compound; space group; system; method; formation energy [eV]
Ho₃Pt₂Rh₉; P1; neutral rhodium-site vacancy (V_Rh), Rh-rich regime; ML-r2SCAN meta-GGA; 0.8
Cs₂SrPbSb₂; Ibam; neutral strontium-site vacancy (V_Sr), Sr-rich regime; ML-r2SCANh; 3.3